# Neural-network predictions for possibly hypothetical materials (not first-principles results)

CsMgF3 [R-3m], (01-12) surface, from the bulk band edges; ML-HSE06; ionisation energy 8.52 eV
Pt₃Ni [P4/mmm], neutral V(Ni), Ni-rich; ML-r²SCAN; ΔEf 1.11 eV
monolayer WSSe (S side down) on Ag(110); ML-r2SCAN+rVV10; unrelaxed work of separation W_sep 0.73 J m-2
Li2AgRhF8 [Cmmm]; ML-HSE06; predicted bandgap 1.77 eV
PdCoO2 on AlGaN2(000-1); ML-r2SCAN with HSE06 band edges (remark: this method failed a lab check); Schottky barrier to the conduction band 2.74 eV
SrSCl [P42]; ML-HSE06; predicted bandgap 3.51 eV
BeCd₄Te₅ [R3m], (112̄0) facet; ML-r²SCAN; ionisation energy 5.53 eV
fersmite (Nb₂CaO₆), V(Ca); ML-r2SCAN with HSE06 band edges (remark: further charges may be stable); (0/1+) donor level above the valence band 1.38 eV